Estimated by a model fitted to DFT

{"formula": "LiF(100) covered by NdOBr(001)", "xc": "ML-predicted r2SCAN+rVV10", "work of separation [J/m²]": 0.21}
{"formula": "RbLaSe2(0001) covered by CdCl2(0001)", "xc": "ML-predicted r2SCAN+rVV10", "work of separation [J/m²]": 0.15}
{"formula": "Pt2Si(101) covered by Os(0001)", "xc": "ML-predicted r2SCAN+rVV10", "work of separation [J/m²]": 3.52}
{"formula": "MnO2(101) covered by LiGa(111)", "xc": "ML-predicted r2SCAN+rVV10", "remark": "this method failed a lab check: work of separation", "work of separation [J/m²]": 2.31}
{"formula": "Sr(001) bonded to rock salt-type BaO(110)", "xc": "ML-predicted r2SCAN+rVV10", "remark": "this method failed a lab check: a work of adhesion's change between two substrates", "work of separation [J/m²]": 0.95}
{"formula": "SrCuAs(10-10) covered by Ir(111)", "xc": "ML-predicted r2SCAN+rVV10", "remark": "this method failed a lab check: work of separation", "work of separation [J/m²]": 2.01}
{"formula": "Pm-3m YbPd(110) on P4/mmm CoPt(100)", "xc": "ML-predicted r2SCAN+rVV10", "work of separation [J/m²]": 2.99}
{"formula": "Cu2CdSiTe4(001) covered by SrMg2As2(10-11)", "xc": "ML-predicted r2SCAN+rVV10", "work of separation [J/m²]": 0.66}
{"formula": "NaN3(01-12) covered by TiGa3(001)", "xc": "ML-predicted r2SCAN+rVV10", "remark": "this method failed a lab check: work of separation", "work of separation [J/m²]": 0.83}
{"formula": "Cmcm ScSi(010) on Cmc21 ZrGeTe4(010)", "xc": "ML-predicted r2SCAN+rVV10", "remark": "this method failed a lab check: work of separation", "work of separation [J/m²]": 1.04}
{"formula": "I4/mmm Ba2PbO4(110) on R-3m NaRhO2(0001)", "xc": "ML-predicted r2SCAN+rVV10", "work of separation [J/m²]": 1.06}
{"formula": "Pnnm CuSe2(010) on R-3c Al6Ge5(10-11)", "xc": "ML-predicted r2SCAN+rVV10", "remark": "this method failed a lab check: work of separation", "work of separation [J/m²]": 1.38}
{"formula": "HfS2(0001) covered by NiMnSb(111)", "xc": "ML-predicted r2SCAN+rVV10", "remark": "this method failed a lab check: work of separation", "work of separation [J/m²]": 1.28}
{"formula": "Y3Ge5(011) covered by Ti2N(111)", "xc": "ML-predicted r2SCAN+rVV10", "work of separation [J/m²]": 3.01}
{"formula": "Ca2SnO4(010) covered by ScAl3(110)", "xc": "ML-predicted r2SCAN+rVV10", "remark": "this method failed a lab check: work of separation", "work of separation [J/m²]": 3.05}
{"formula": "ScGe2(010) covered by TmTl(111)", "xc": "ML-predicted r2SCAN+rVV10", "work of separation [J/m²]": 2.25}
{"formula": "I4/m Ti4O5(001) on P4/mcc TaTe4(100)", "xc": "ML-predicted r2SCAN+rVV10", "work of separation [J/m²]": 1.14}
{"formula": "V3B2(100) covered by CuAl2(110)", "xc": "ML-predicted r2SCAN+rVV10", "work of separation [J/m²]": 3.96}
{"formula": "PdCoO2(01-12) covered by SrMg(110)", "xc": "ML-predicted r2SCAN+rVV10", "work of separation [J/m²]": 2.45}
{"formula": "Pnma Cr3C2(001) on F-43m GaSb(100)", "xc": "ML-predicted r2SCAN+rVV10", "remark": "this method failed a lab check: work of separation", "work of separation [J/m²]": 2.42}
{"formula": "Imm2 Cu2GeTe3(101) on Fm-3m Pt(111)", "xc": "ML-predicted r2SCAN+rVV10", "work of separation [J/m²]": 2.21}
{"formula": "Ta5B6(010) covered by Nb4O5(100)", "xc": "ML-predicted r2SCAN+rVV10", "work of separation [J/m²]": 3.86}
{"formula": "V(110) bonded to bismite-type Bi2O3(010)", "xc": "ML-predicted r2SCAN+rVV10", "remark": "this method failed a lab check: a work of adhesion's change between two substrates", "work of separation [J/m²]": 2.23}
{"formula": "Sr(001) bonded to β-NaFeO2-type MgSiN2(100)", "xc": "ML-predicted r2SCAN+rVV10", "remark": "this method failed its lab check", "work of separation [J/m²]": 1.64}
{"formula": "Rb2HgO2(101) covered by TiAl3(001)", "xc": "ML-predicted r2SCAN+rVV10", "remark": "this method failed a lab check: work of separation", "work of separation [J/m²]": 0.39}
{"formula": "cubic HfO2(111) covered by RbN3(100)", "xc": "ML-predicted r2SCAN+rVV10", "work of separation [J/m²]": 0.56}
{"formula": "monoclinic ZrO2(110) covered by Sn(101)", "xc": "ML-predicted r2SCAN+rVV10", "remark": "this method failed a lab check: work of separation", "work of separation [J/m²]": 0.71}
{"formula": "CaF2(111) covered by LaCu2(0001)", "xc": "ML-predicted r2SCAN+rVV10", "remark": "this method failed a lab check: work of separation", "work of separation [J/m²]": 0.48}
{"formula": "Pm-3m AuZn(111) on F-43m BeTe(110)", "xc": "ML-predicted r2SCAN+rVV10", "remark": "this method failed a lab check: work of separation", "work of separation [J/m²]": 0.77}
{"formula": "Pd13Te3(111) covered by LaNi2(111)", "xc": "ML-predicted r2SCAN+rVV10", "work of separation [J/m²]": 3.38}
{"formula": "Cu(111) bonded to Ta-terminated TaN(10−12) (tungsten carbide type)", "xc": "ML-predicted r2SCAN+rVV10", "remark": "this method has passed no lab check, and failed one on pairs that react", "work of separation [J/m²]": 3.73}
{"formula": "P213 PdGa(111) on Pm-3m NiAl(111)", "xc": "ML-predicted r2SCAN+rVV10", "work of separation [J/m²]": 4.04}